Surrogate-model predictions

ZrW₂ (111) [Fd3̄m]/NbIr₃ (111) [Pm3̄m] by surrogate r²SCAN+rVV10 → work of separation (WoS) 5.97 J m-2
FePt (101) [P4/mmm]/Mo₅Si₃ (110) [I4/mcm] by surrogate r²SCAN+rVV10 → work of separation (WoS) 4.4 J m-2
CoF₂ (100) [P4₂/mnm]/BP (100) [F4̄3m] by surrogate r²SCAN+rVV10 → work of separation (WoS) 1.85 J m-2
Pnnm Zr2Se(110) on P42/nmc ZrO2(100) by surrogate r²SCAN+rVV10 (remark: this method failed a lab check: work of separation) → work of separation (WoS) 2.34 J m-2
Cu (111) [Fm3̄m]/Nb₂Se₉ (010) [P1̄] by surrogate r²SCAN+rVV10 (remark: this method failed a lab check: work of separation) → work of separation (WoS) 1.39 J m-2
Cd (0001) on a LaInO₃ (010) substrate by surrogate r²SCAN+rVV10 (remark: this method failed a lab check: a work of adhesion's change between two substrates) → interfacial cleavage energy 1.8 J m-2
Zn (0001) on a CaWO₄ (112) substrate by surrogate r²SCAN+rVV10 (remark: this method failed a lab check: a work of adhesion's change between two substrates) → interfacial cleavage energy 0.41 J m-2
Cu₂CdGeS₄ (110) [Pmn2₁]/InS (101) [Pnnm] by surrogate r²SCAN+rVV10 → work of separation (WoS) 0.45 J m-2
CaO (100) [Fm3̄m]/Rh₂O₃ (100) [Pbcn] by surrogate r²SCAN+rVV10 → work of separation (WoS) 1.19 J m-2
Sc₂Se₃ (001) [Fddd]/CdF₂ (110) [Fm3̄m] by surrogate r²SCAN+rVV10 → work of separation (WoS) 1.38 J m-2
Pd₃Sn (100) [Pm3̄m]/YMg (100) [Pm3̄m] by surrogate r²SCAN+rVV10 → work of separation (WoS) 4.03 J m-2
MgAu (111) [Pm3̄m]/AuSn (101̄1) [P6₃/mmc] by surrogate r²SCAN+rVV10 → work of separation (WoS) 1.85 J m-2